LaPdGaP2 (I-4m2) by ML-DFT (r2SCAN) → product of resistivity and electron mean free path along the most favourable axis 44.2 ×10⁻¹⁶ Ω m²
CuPt4 (C2/m) by ML-DFT (r2SCAN) → product of resistivity and electron mean free path along the most favourable axis 7.4 ×10⁻¹⁶ Ω m²